Estimated by a model fitted to DFT

Q: What does ML-r²SCAN+rVV10 give for Os(0001) (P6$_{3}$/mmc) covered by V$_{6}$C$_{5}$(0001) (P3$_{1}$12)?
A: The work per unit area to separate the interface into two free surfaces is 5.81 J/m2.

Task: estimate the ML-r²SCAN+rVV10 result for Im-3m Li(100) on Cmcm YGe(010).
Answer: work per unit area to separate the interface into two free surfaces 1.55 J/m2

Task: estimate the ML-r²SCAN+rVV10 result for AlNbO$_{4}$(001) (C2/m) covered by RhTe(10-10) (P6$_{3}$/mmc) (remark: this method failed a lab check: work of separation).
Answer: work per unit area to separate the interface into two free surfaces 0.27 J/m2

Q: What does ML-r²SCAN+rVV10 give for LuN(100) (Fm-3m) covered by YMg(100) (Pm-3m) (remark: this method failed a lab check: work of separation)?
A: The work per unit area to separate the interface into two free surfaces is 1.44 J/m2.

Q: What does ML-r²SCAN+rVV10 give for P63mc CdSe(10-10) on P-3m1 SrMg2N2(0001)?
A: The work per unit area to separate the interface into two free surfaces is 0.69 J/m2.

Q: What does ML-r²SCAN+rVV10 give for RuAl$_{2}$(001) (Fddd) covered by SrSi$_{6}$N$_{8}$(010) (Imm2)?
A: The work per unit area to separate the interface into two free surfaces is 2.32 J/m2.

Q: What does ML-r²SCAN+rVV10 give for Cu$_{3}$Al(100) (Pmmn) covered by LaZn(110) (Pm-3m)?
A: The work per unit area to separate the interface into two free surfaces is 2.43 J/m2.

Task: estimate the ML-r²SCAN+rVV10 result for Pnnm PtGe2(010) on I-42d AgGaTe2(101) (remark: this method failed a lab check: work of separation).
Answer: work per unit area to separate the interface into two free surfaces 1.02 J/m2

Task: estimate the ML-r²SCAN+rVV10 result for AuBr(001) (P4$_{2}$/ncm) covered by Cu$_{3}$TaTe$_{4}$(100) (P-43m).
Answer: work per unit area to separate the interface into two free surfaces 0.45 J/m2

Q: What does ML-r²SCAN+rVV10 give for P-3m1 Ni2In3(10-10) on Fm-3m Rb2TeCl6(100) (remark: this method failed a lab check: work of separation)?
A: The work per unit area to separate the interface into two free surfaces is 0.34 J/m2.

Q: What does ML-r²SCAN+rVV10 give for Pt(111)/B-terminated aluminium diboride-structured AlB$_{2}$(0001) (remark: this method has passed no lab check, and failed one on pairs that react)?
A: The reversible work per unit area to separate the interface into two free surfaces is 3.05 J/m2.

Task: estimate the ML-r²SCAN+rVV10 result for XeF$_{3}$(11-1) (P2$_{1}$/c) covered by TiN(100) (Fm-3m) (remark: this method failed a lab check: work of separation).
Answer: work per unit area to separate the interface into two free surfaces 5.21 J/m2

Q: What does ML-r²SCAN+rVV10 give for ScRh$_{3}$(110) (Pm-3m) covered by Pt$_{2}$B(0001) (P6$_{3}$/mmc)?
A: The work per unit area to separate the interface into two free surfaces is 3.69 J/m2.

Q: What does ML-r²SCAN+rVV10 give for I41/amd Sn(100) on P21/m Nb2Se3(10-1)?
A: The work per unit area to separate the interface into two free surfaces is 0.54 J/m2.

Task: estimate the ML-r²SCAN+rVV10 result for P6/mmm ScB2(10-11) on Pnnm NiSb2(010).
Answer: work per unit area to separate the interface into two free surfaces 1.55 J/m2

Q: What does ML-r²SCAN+rVV10 give for Cu$_{3}$VS$_{4}$(100) (P-43m) covered by LiCl(100) (Fm-3m)?
A: The work per unit area to separate the interface into two free surfaces is 0.45 J/m2.

Q: What does ML-r²SCAN+rVV10 give for InGaAs$_{2}$(100) (P-4m2) [zincblende (110)] covered by CsBr(110) (Pm-3m)?
A: The work per unit area to separate the interface into two free surfaces is 0.37 J/m2.

Task: estimate the ML-r²SCAN+rVV10 result for GaP(110) (F-43m) covered by ScPt(110) (Pm-3m) (remark: this method failed a lab check: work of separation).
Answer: work per unit area to separate the interface into two free surfaces 1.75 J/m2

Task: estimate the ML-r²SCAN+rVV10 result for Sr(001) on C-ended WC(0001) (tungsten carbide structure) (remark: this method has passed no lab check, and failed one on pairs that react).
Answer: reversible work per unit area to separate the interface into two free surfaces 3.06 J/m2

Q: What does ML-r²SCAN+rVV10 give for CdS(100) (F-43m) covered by NiAl(110) (Pm-3m) (remark: this method failed a lab check: work of separation)?
A: The work per unit area to separate the interface into two free surfaces is 1.59 J/m2.

Task: estimate the ML-r²SCAN+rVV10 result for La$_{2}$Zr$_{2}$O$_{7}$(110) (Fd-3m) covered by MnBi(10-10) (P6$_{3}$/mmc) (remark: this method failed a lab check: work of separation).
Answer: work per unit area to separate the interface into two free surfaces 0.52 J/m2

Q: What does ML-r²SCAN+rVV10 give for NiAl(110) (Pm-3m) covered by Ti$_{3}$Se$_{4}$(10-10) (P6$_{3}$/m)?
A: The work per unit area to separate the interface into two free surfaces is 1.42 J/m2.

Q: What does ML-r²SCAN+rVV10 give for SiO$_{2}$(101) (P4$_{1}$2$_{1}$2) covered by NbPd$_{3}$(112) (I4/mmm) (remark: this method failed a lab check: work of separation)?
A: The work per unit area to separate the interface into two free surfaces is 2.69 J/m2.

Q: What does ML-r²SCAN+rVV10 give for LiH(100) (Fm-3m) covered by TbHg(100) (Pm-3m) (remark: this method failed a lab check: work of separation)?
A: The work per unit area to separate the interface into two free surfaces is 0.86 J/m2.

Task: estimate the ML-r²SCAN+rVV10 result for KErS$_{2}$(10-14) (R-3m) covered by Mo$_{2}$C(010) (Pbcn) (remark: this method failed a lab check: work of separation).
Answer: work per unit area to separate the interface into two free surfaces 1.48 J/m2

Q: What does ML-r²SCAN+rVV10 give for P-421c Pd4Se(001) on Pa-3 SrN2O6(100) (remark: this method failed a lab check: work of separation)?
A: The work per unit area to separate the interface into two free surfaces is 0.59 J/m2.

Q: What does ML-r²SCAN+rVV10 give for Y(0001)/ZrO$_{2}$(111) (baddeleyite type) (remark: this method failed a lab check: a work of adhesion's change between two substrates)?
A: The reversible work per unit area to separate the interface into two free surfaces is 1.93 J/m2.

Q: What does ML-r²SCAN+rVV10 give for ZrTe$_{2}$(0001) (P-3m1) covered by YB$_{6}$(110) (Pm-3m)?
A: The work per unit area to separate the interface into two free surfaces is 0.77 J/m2.

Task: estimate the ML-r²SCAN+rVV10 result for Re(0001)/B-terminated CuAl2-structured W$_{2}$B(001) (remark: this method has passed no lab check, and failed one on pairs that react).
Answer: reversible work per unit area to separate the interface into two free surfaces 5.37 J/m2

Task: estimate the ML-r²SCAN+rVV10 result for BaTe$_{2}$(101) (I4/mcm) covered by Ir$_{3}$Si$_{4}$(100) (Pnma) (remark: this method failed a lab check: work of separation).
Answer: work per unit area to separate the interface into two free surfaces 1.56 J/m2

Q: What does ML-r²SCAN+rVV10 give for CdSnAs$_{2}$(110) (I-42d) covered by Mo(110) (Im-3m) (remark: this method failed a lab check: work of separation)?
A: The work per unit area to separate the interface into two free surfaces is 2.62 J/m2.

Q: What does ML-r²SCAN+rVV10 give for Na(110)/niobium monoxide-structured NbO(110) (remark: this method has passed no lab check, and failed one on pairs that react)?
A: The reversible work per unit area to separate the interface into two free surfaces is 1.19 J/m2.